trigonal BaMg₂Sb₂(10-11)/cubic MgAl₂O₄(110) heterojunction | ML-r2SCAN+rVV10 with HSE06 band edges | valence offset (film less substrate) 4.2 eV
MgBeI₄ [I222] | ML-r2SCAN+rVV10 | electron effective mass 0.8 m_e
Hf3ZrP [C2/m] | ML-r2SCAN | shear modulus 64 GPa
Pnma SrZnO2(001) on Fm-3m ScSb(100) | ML-r2SCAN+rVV10 (remark: this method failed a lab check) | work of separation 1.4 J/m²
Bi5Sb2As3O15 [C2], at 300 K | ML-r2SCAN | isotopically pure lattice thermal conductivity 0.9 W/(m K)
Ni5CuIn2 [Pbam] | ML-r2SCAN | plasma frequency 3.6 eV
Na4NH [I41/a] | ML-r2SCAN (remark: without LO-TO splitting) | highest zone-center phonon 856 cm-1
Li₁₈AgTa₁₇O₃₆ [Amm2] | ML-r2SCAN | mean lattice thermal conductivity with one isotope of each element at 300 K by the Boltzmann equation in r2SCAN 10 W/(m K)
CoPSe₃S [P-1], substitutional Mn on the S site (Mn_S) | ML-DD-RSH-CAM (remark: further charges may be stable) | transition level above valence band (0/-1) 1.1 eV
trigonal MgBr₂(0001)/cubic NaCl(100) heterojunction | ML-r2SCAN+rVV10 with HSE06 band edges | valence offset (film less substrate) -0.3 eV
Ca₂GeN₂ [Cmce], (010) surface | ML-r2SCAN+rVV10 | surface energy 0.9 J/m2
AlₓGa₁₋ₓAs (x = 0.125)/InₓAl₁₋ₓP (x = 0.5625), coherently strained to (001)-oriented GaAs | ML-HSE06 + SOC (remark: this method failed a lab check) | hole barrier from the first layer into the second 0.6 eV
Bi [R-3m], W at infinite dilution | ML-r2SCAN+rVV10 | heat of solution from its element 4.0 eV
monolayer GaSe on Cd(0001) | ML-r2SCAN+rVV10 with HSE06 band edges (remark: this method failed a lab check) | electron barrier 0.5 eV
bilayer Ni2AsTe2 | ML-r2SCAN+rVV10 (remark: this method failed a lab check) | work of separation 0.38 J/m²
K₂ZnZrSe₃S [Pm] | ML-r2SCAN and r2SCAN+rVV10 | static dielectric constant 21
Al(001) on ZrO2(210) (polar orthorhombic hafnia structure) | ML-r2SCAN+rVV10 with HSE06 band edges | electron barrier 1.3 eV
AlN(000-1)/Au₂Ga interface | ML-r2SCAN | interface energy 1.3 J/m²
AlGa₅AsPSe₅ [P-1], native As interstitial (Asᵢ) | ML-r2SCAN+rVV10 with HSE06 band edges (remark: further charges may be stable) | transition level above valence band (0/-1) 0.9 eV
BiIn₃Te₆ [Pnma], (302) surface, from the bulk band edges | ML-HSE06 | ionization potential 5.4 eV
NdUCo5SnPt [P-3m1], (01-14) surface | ML-r2SCAN | work function 3.8 eV
I-4 Cu2ZnSnSe4(100) on Immm Rb2PtS2(011) | ML-r2SCAN+rVV10 with HSE06 band edges | valence offset (film less substrate) -0.2 eV
FeZr₃F₁₅ [R-3c] | ML-r2SCAN+U and HSE06 | static dielectric constant 11
film of cubic ZrN(100) on cubic Sc₂O₃(110) | ML-r2SCAN+rVV10 (remark: this method failed a lab check) | work of separation 1.4 J/m²